glassy Hf0.46Zr0.25Al0.21Si0.08O1.895 was studied in ML-r2SCAN+rVV10 (remark: a learned potential made the glass), where its formation energy equals -3.55 eV/atom. Within ML-r2SCAN+rVV10, amorphous Co50Ti50 oxide (remark: a learned potential made the glass) is found to have a formation energy of -2.64 eV/atom. amorphous Ga36Zn28W19Sn17 oxide was studied in ML-r2SCAN+rVV10 (remark: a learned potential made the glass), where its formation energy equals -1.92 eV/atom. Within ML-r2SCAN+rVV10, glassy As10P12Se59Te19 (remark: a learned potential made the glass) is found to have a formation energy of 0.03 eV/atom.